Task: estimate the ML-r²SCAN result for the interface between Pd₃Ag and a-Al₂O₃ (remark: a learned potential made the glass).
Answer: unrelaxed W_sep 0.91 J m⁻²

Task: estimate the ML-r²SCAN result for AlHfTeOx glass (Al:Hf:Te = 50:26:24) (remark: a learned potential made the glass).
Answer: static dielectric constant ε0 13.1

Task: estimate the ML-r²SCAN result for glassy Co–Zr–P (59 at.% Co, 18 at.% Zr and 23 at.% P) (remark: a learned potential made the glass).
Answer: E_form -0.44 eV/atom

Q: What does ML-r²SCAN give for an amorphous SiO₂/HfO₂ stack with an oxide layer whose cations are 50% lutetium and 50% zirconium (remark: a learned potential made the glass; this method failed a lab check; the HfO2 is largely crystalline)?
A: The change in threshold voltage is -0.143 V.